Estimates for ideal, clean interfaces

When ScPt(110) (Pm-3m)/YB2(11-20) (P6/mmm) is calculated with estimated r²SCAN+rVV10, the work of separation is 2.59 J/m².
When MoB2(10-11) (R-3m)/SrGa4O7(001) (C2/c) is calculated with estimated r²SCAN+rVV10 (remark: this method failed a lab check: work of separation), the work of separation is 2.42 J/m².
When the IrO2(110) (rutile structure)/Zn(0001) interface is calculated with estimated r²SCAN+rVV10 (remark: this method has passed no lab check, and failed one on pairs that react), the work of separation is 2.1 J/m².
We ran estimated r²SCAN+rVV10 on HfMo2(110) (Fd-3m)/ThO2(110) (Fm-3m) (remark: this method failed a lab check: work of separation) and found that its work of separation is 2.12 J/m².
When ZrC(100) (Fm-3m)/AlF3(01-12) (R-3c) is calculated with estimated r²SCAN+rVV10 (remark: this method failed a lab check: work of separation), the work of separation is 0.45 J/m².
We ran estimated r²SCAN+rVV10 on LiPd(10-10) (P-6m2)/Ta2Si(101) (I4/mcm) and found that its work of separation is 3.77 J/m².
When SnO2(100) (P42/mnm)/Cs2PtC2(11-20) (P-3m1) is calculated with estimated r²SCAN+rVV10, the work of separation is 0.91 J/m².
When Nb2AlC(10-10) (P63/mmc)/GdVO4(100) (I41/amd) is calculated with estimated r²SCAN+rVV10 (remark: this method failed a lab check: work of separation), the work of separation is 1.03 J/m².
When GeO2(100) (P42/mnm)/LaOS(201) (Cmce) is calculated with estimated r²SCAN+rVV10, the work of separation is 0.94 J/m².
We ran estimated r²SCAN+rVV10 on MgCu2(111) (Fd-3m)/WN(0001) (P-6m2) and found that its work of separation is 4.84 J/m².
We ran estimated r²SCAN+rVV10 on P6222 NbSi2(10-10) on Fm-3m Tl2PtCl6(110) (remark: this method failed a lab check: work of separation) and found that its work of separation is 1.82 J/m².
When CuAlTe2(110) (I-42d)/InAs(110) (F-43m) is calculated with estimated r²SCAN+rVV10, the work of separation is 1.19 J/m².